To the reader: each result here is what a machine-learned model estimates the named functional would give, not a calculation or measurement. Some random noise has been added.

Next is the Fe_i defect and substitutional Mg on the Si site side by side in Si (Fd-3m), where surrogate HSE06 puts the binding energy (neutral pair relative to its separate neutral parts, positive if bound) at 1.85 eV.
System: a defect pair in germanium with substitutional Nb next to La occupying one Ge site; functional: surrogate HSE06; binding energy (neutral pair relative to its separate neutral parts, positive if bound): 3.01 eV.
Turning to a defect pair in Ge with a single Li interstitial next to Fe substituting for Ge, the surrogate HSE06 neutral-pair binding energy amounts to about 1.7 eV.
In the surrogate HSE06 description of In occupying one Ge site paired with a single Mg atom replacing Si at nearest-neighbour distance in SiGe, ordered as zinc blende (the real alloy is random) (remark: all defects neutral), the defect-pair binding energy is 0.3 eV.
In the case of a pair of adjacent defects in SiGe comprising the O-on-Si substitution and one Mn atom in place of a host Ge atom, the pairing energy (isolated neutral defects minus neutral pair, positive if bound) from surrogate HSE06 is 2.1 eV.
Note that the surrogate HSE06 complex binding energy (sum of the two neutral formation energies minus that of the neutral pair) for SiGe, ordered as zinc blende (the real alloy is random) with one H atom in an interstitial position sitting right next to the Sb_Ge substitutional defect is about 0.5 eV.
Here the binding energy (energy released when two neutral defects form a neutral pair) for a complex of substitutional Mo and Sn on the Si sublattice at nearest-neighbour separation in silicon is given by surrogate HSE06 as about 0.3 eV.
The short answer is that the surrogate HSE06 total neutral-cluster binding energy for a vacancy with one Be and two Zn on neighbouring lattice sites in Ge is about 2.6 eV.
Within the surrogate HSE06 approximation, the defect-defect binding energy for one Ga atom in place of a host Ge atom as a nearest neighbour of H at a site normally held by Si in SiGe (F-43m) (remark: all defects neutral) takes the value 1.1 eV.
For Nb substituting for Si in the first coordination shell of a single Mn interstitial in SiGe, ordered as zinc blende (the real alloy is random), we find the surrogate HSE06 association energy (energy released on pairing, with all species neutral) to be 1.50 eV.
Note on a vacancy with one Sn and two Si on neighbouring lattice sites in germanium: total association energy (energy released when the vacancy and all dopants come together, all species neutral) with surrogate HSE06 is 1.1 eV.
For Cr at an interstitial site in the first coordination shell of a single In atom replacing Si in SiGe, ordered as zinc blende (the real alloy is random), the surrogate HSE06 pair stabilization energy (energy saved by combining two neutral defects into a neutral complex) is about 1.3 eV.
As for a vacancy decorated with two N and one Al on adjacent substitutional sites in germanium, the total complex binding energy (summed formation energies of the neutral constituents minus that of the neutral cluster) with surrogate HSE06 comes out at 3.9 eV.
The entry for Ru at a site normally held by Si and a single Y atom replacing Si in adjacent positions in the Si (Fd-3m) lattice records the surrogate HSE06 association energy (energy released on pairing, with all species neutral) as 1.98 eV.
Here the neutral-pair binding energy for the nearest-neighbour configuration of substitutional Ti and an interstitial Na atom in Ge (Fd-3m) is given by surrogate HSE06 as 0.6 eV.
In surrogate HSE06, the neutral-pair binding energy associated with one Sc atom in an interstitial position in the first coordination shell of the Mn_Si substitutional defect in silicon is 2.0 eV.
We report the surrogate HSE06 binding energy (cost of moving the two defects far apart, all species neutral) for Ni at an interstitial site in the first coordination shell of Mg occupying one Si site in SiGe (F-43m) as about 1.66 eV.
